ML-r²SCAN gives tetragonal CrCu6Al5 [P4/nmm] a bulk modulus K of 136 GPa.
ML-r2SCAN+rVV10 gives Sc6Pt2C [P21/c] a bulk modulus K of 99 GPa.
ML-r²SCAN predicts that the Na/H-terminated diamond(111) interface has an interface energy per unit area of -0.78 J/m².
ML-r²SCAN predicts that a dilute V solute in In [Fm-3m] has a solution enthalpy referenced to the pure solute element of 0.74 eV.